Estimates, from a fitted model

Each compound, then its ML-estimated energy gap [electron volts]
KAsP2S6 2.82
Cs2NaNd0.9Ce0.1Cl6 5.39
K3.96Cs0.04SnO4 3.45
Ge0.06Pb0.94Se0.9S0.1 0.27
Li0.85Ag0.15SbS2 1.70
Sb1.85Bi0.15Te3 0.23
SbAgCoSe3 0.82
SiAgON 3.27
Sm0.06La4.94Ti2AgS5O7 1.99
Sb6Se6.58S0.42 0.93
Zn0.92Mg0.08Se 2.76
NiBa3P2O9 4.51
CsGdEuSe3 2.13
Mn0.97Zn0.03O2 1.05
Na6Y3GaS9 3.30
HgIn2S0.1Se3.9 1.38
KFeBr4 2.16
Cd2Al2S5 3.36
KGdZnS3 3.56
SrRu0.25Hf0.75O3 1.87
Pr3Si2Br3O7 (No. 4) 5.47
Fe2Si3 0.57
MnSe0.88S1.12 1.69
CaRb2Ge3Se8 2.17
Rb2As2S6 2.38
Na6Ge2O7 4.53
CsTa2SbSe6 0.82
TiRb2I6 (No. 225) 0.92
AlInO3 4.30
CuGa0.79Al0.21Se2 1.83
Co0.1Mn2.9O4 2.07
InBiSr2Se5 (No. 36) 1.78